ML-r2SCAN+U gives MgMn₂O(SbO₄)₂ in P-1 a B_0 of 122 GPa.